Surrogate-model predictions

Compound	Theory	Ideal work of separation [J m⁻²]
P-4m2 AlInAs2(112) [zincblende (110)] on I4/mmm Na2HgO2(001)	ML-predicted r²SCAN+rVV10	0.37
P6/mmm AlB2(10-12) on Pm-3m RuAl(100)	ML-predicted r²SCAN+rVV10	6.9
cubic ZrOS(110)/tetragonal Pb2ZrTiO6(100) [perovskite (110)] interface	ML-predicted r²SCAN+rVV10	1.73
tetragonal BaHfN2(001)/orthorhombic Sr2In2O5(100) interface	ML-predicted r²SCAN+rVV10	2.05